Values estimated by a neural network for real and hypothetical materials:

## Sc$_3$RhAu (Immm)
ML-r2SCAN meta-GGA results
estimated band gap: 0.0 eV

## Sr$_2$CaF$_6$ (I4/mmm)
ML-r²SCAN+rVV10 results
estimated band gap: 7.5 eV

## WN(0001) deposited on Au(100), fit 2
ML-r²SCAN+rVV10 results
remark: this method failed a lab check
work of separation: 4.3 J m-2

## In0.8125Al0.0625Ga0.125P/In0.25Ga0.75Sb on InP(110)
ML-HSE06 + SOC results
remark: this method failed a lab check
VBM of In$_{0.8125}$Al$_{0.0625}$Ga$_{0.125}$P relative to In$_{0.25}$Ga$_{0.75}$Sb: -1.4 eV

## YAgSeO (I$\bar{4}$), T = 300 K
ML-r2SCAN meta-GGA results
lattice thermal conductivity without isotope scattering: 1.0 W/mK

## NaF(100) on SrSiO$_3$(11$\bar{1}$)
ML-r²SCAN+rVV10 with HSE06 band edges results
VBM of NaF relative to SrSiO$_3$: -1.4 eV

## LaGa$_{0.5}$Y$_{0.5}$O$_3$/LaAl$_{0.25}$Sc$_{0.75}$O$_3$ interface on KTaO$_3$(001)
an ML model of a dielectric-dependent hybrid + SOC results
remark: this method failed a lab check
VBM of LaGa$_{0.5}$Y$_{0.5}$O$_3$ relative to LaAl$_{0.25}$Sc$_{0.75}$O$_3$: -0.1 eV

## glassy HfLuON (25.9 at.% Hf, 14.6 at.% Lu, 31.6 at.% O and 28 at.% N)
ML-r²SCAN+rVV10 results
remark: a learned potential made the glass
Young's modulus (Y): 146 GPa

## Ca5Sm2Rh (P21/m), (10-2) surface
ML-r2SCAN meta-GGA results
E$_{surf}$: 0.5 J m-2

## Pd$_2$As on top of Si(001), with segregated H
ML-r²SCAN with HSE06 band edges results
remark: this method failed a lab check
electron barrier height: 0.6 eV

## Pt(111)/ML GeS junction
ML-r²SCAN+rVV10 with HSE06 band edges results
remark: this method failed a lab check
electron barrier height: 1.2 eV

## LaScO$_3$/Ge
ML-r²SCAN with hybrid band edges results
remark: a learned potential made the glass; this method failed a lab check
CBM of LaScO$_3$ relative to Ge: 2.8 eV

## HfSi$_4$Mo$_3$ (Cmcm)
ML-r2SCAN meta-GGA results
plasma frequency: 3.0 eV

## glassy Sb-Si-Te-Ga (20 at.% Si, 19 at.% Te and 16 at.% Ga, balance Sb)
ML-r²SCAN+rVV10 results
remark: a learned potential made the glass
ρ: 5.4 g/cm³

## PbSnSe$_2$ (P2$_1$/c)
ML-HSE06 hybrid DFT results
estimated band gap: 1.2 eV

## CaLaAsS (R3m)
ML-r²SCAN+rVV10 results
bulk modulus B: 61 GPa